Compound & Symmetry & System & Theory & Specific surface energy [J m-2] \\
\hline
LiHgGa3Bi4 & P-43m & (111) surface & ML-r2SCAN+rVV10 & 0.49 \\
NaTcO4 & Cmcm & (131) surface & ML-r2SCAN meta-GGA & 0.21 \\
tetragonal In2Ir2Ac & P4/nmm & (001) facet & ML-r2SCAN+rVV10 & 1.41 \\
monoclinic AlPt5 & C2/m & (130) facet & ML-RPBE & 1.36 \\
orthorhombic Ti3Bi2La2O12 & Aea2 & (100) facet & ML-r2SCAN meta-GGA & 1.04 \\
cubic Al3K4Si3O12 & P-43n & (310) facet & ML-r2SCAN meta-GGA & 0.89 \\
tetragonal SiO2 & I-42d & (102) facet & ML-r2SCAN+rVV10 & 1.81 \\
orthorhombic Ga8Ag5Cs & Cmmm & (010) facet & ML-r2SCAN+rVV10 & 0.50 \\
rhombohedral Nd4SrBa2B2O12 & R-3c & (10-14) facet & ML-r2SCAN meta-GGA & 1.05 \\
rhombohedral Sc2CdSiN4 & R-3 & (0001) facet & ML-r2SCAN meta-GGA & 1.26 \\
monoclinic OsBa2LiN4 & P21/m & (100) facet & ML-r2SCAN+rVV10 & 0.83 \\
rhombohedral Rh3InNa4O8 & R-3m & (10-14) facet & ML-r2SCAN meta-GGA & 1.16 \\